Ca4Pt3 [C2/c] by ML-r2SCAN meta-GGA → bare plasma frequency ωpl 2.69 eV
P4 Pd4 Sc2 Si1 [No. 6] by ML-r2SCAN meta-GGA → bare plasma frequency ωpl 2.44 eV
Ni5 Pd1 Pt6 [No. 71] by ML-r2SCAN meta-GGA → bare plasma frequency ωpl 5.62 eV
Ag2 Au9 Ge1 [No. 123] by ML-r2SCAN meta-GGA → bare plasma frequency ωpl 5.94 eV
As1 Ni2 P1 [No. 51] by ML-r2SCAN meta-GGA → bare plasma frequency ωpl 5.03 eV
Ge1 Si1 Zr1 [No. 44] by ML-r2SCAN meta-GGA → bare plasma frequency ωpl 4.75 eV
ZrAu2Ga [P63/mmc] by ML-r2SCAN meta-GGA → bare plasma frequency ωpl 3.70 eV
Ni5BiAs [P4/mmm] by ML-r2SCAN meta-GGA → bare plasma frequency ωpl 4.03 eV